Estimated by a model fitted to DFT

{"compound": "Cmcm YGe3(001) on P63mc CdBr2(0001)", "method": "estimated r²SCAN+rVV10", "remark": "this method failed a lab check: work of separation", "work of separation (WoS) [J m⁻²]": 0.4}
{"compound": "F-43m NiMnSb(100) on R-3m Sr3V2O8(01-12)", "method": "estimated r²SCAN+rVV10", "remark": "this method failed a lab check: work of separation", "work of separation (WoS) [J m⁻²]": 1.2}
{"compound": "P6/mmm NbB2(0001) on Pnnm FeP2(101)", "method": "estimated r²SCAN+rVV10", "remark": "this method failed a lab check: work of separation", "work of separation (WoS) [J m⁻²]": 4.6}
{"compound": "hexagonal La (0001) on top of TaRu (111)", "method": "estimated r²SCAN+rVV10", "work of separation (WoS) [J m⁻²]": 3.7}